None of the values below was calculated or measured; each is a machine-learned estimate of what the named method would yield. Some random noise has been added.

The ML-estimated DFT (r2SCAN) result for the dopant segregation energy of one As atom in place of a host Si atom at the V$_{3}$B$_{2}$ (relaxed from COD 1510850)/Si(100) interface (remark: an idealized interface) is -0.6 eV.
The table lists the ML-estimated DFT (r2SCAN) dopant segregation energy (best interface site relative to the semiconductor interior, negative if the interface is preferred) for Se occupying one Ge site at the junction of Pt$_{2}$Ge and Ge(111) (remark: an idealized interface) as -1.69 eV.
Density functional theory with ML-estimated DFT (r2SCAN) puts the dopant segregation energy (positive if the dopant prefers the semiconductor interior to every interface site) for Sr on Si(110) with substitutional C on the Si site at the interface (remark: an idealized interface) at -1.03 eV.
Note on the N_i defect sitting between the Lu$_{5}$Si$_{3}$ film and the Si(100) surface (remark: an idealized interface): best-site segregation energy with ML-estimated DFT (r2SCAN) is -2.2 eV.
The predicted interfacial segregation energy (energy at the preferred interface site, taking the semiconductor interior as zero) for an extra Ru atom between lattice sites at the buried interface of La$_{2}$Ni$_{3}$-covered Si(110) (remark: an idealized interface), using ML-estimated DFT (r2SCAN), is -2.4 eV.
